A machine-learned model estimated all of the following values to approximate the stated functional; they are not calculations or measurements. Some random noise has been added.

With ML-estimated r2SCAN, the segregation energy (best interface site versus semiconductor bulk, negative values favour pile-up) for substitutional Te on the Si site at the interface of amorphous CaO on Si(001) (remark: an idealized interface; a learned potential made the glass) is -0.26 eV.
Checked the ML-estimated r2SCAN energy of segregation (dopant at the optimal interface site minus dopant in the semiconductor) for a single Bi atom replacing Si at the SiGe(110) face beneath a layer of Pt7Cu (remark: an idealized interface) and got -1.1 eV.
System: a substitutional Sn atom at the interface that SiGe(110) forms with TiNi (remark: an idealized interface); functional: ML-estimated r2SCAN; energy of segregation (dopant at the optimal interface site minus dopant in the semiconductor): -0.4 eV.
The ML-estimated r2SCAN number for the interfacial segregation energy of substitutional C on the Si site located at the Si(110)/Mo boundary (remark: an idealized interface) is -0.9 eV.
The value we adopt for the ML-estimated r2SCAN segregation energy (final minus initial energy as the dopant leaves the semiconductor interior for the best interface site) of the Au_i defect at the buried interface of Ti2N-covered Ge(111) (remark: an idealized interface) is -1.4 eV.
For Zn on a host lattice site located at the SiGe(001)/amorphous SiN0.52O1.22 boundary (remark: an idealized interface; a learned potential made the glass), ML-estimated r2SCAN gives the segregation energy (dopant energy at the best interface site minus that inside the semiconductor) as -0.5 eV.
The entry for the amorphous Al0.6Hf0.4O1.7/SiGe(001) heterointerface hosting the Mo_i defect (remark: an idealized interface; a learned potential made the glass) records the ML-estimated r2SCAN best-site segregation energy as about -0.3 eV.
In the ML-estimated r2SCAN description of the Co_i defect at the interface that Ge(001) forms with RuO2 (rutile type) (remark: an idealized interface), the best-site segregation energy is -0.9 eV.
For one Hf atom in an interstitial position placed at the Cu-on-Si(001) interface (remark: an idealized interface), ML-estimated r2SCAN gives the best-site segregation energy (interface minus semiconductor interior) as -2.0 eV.
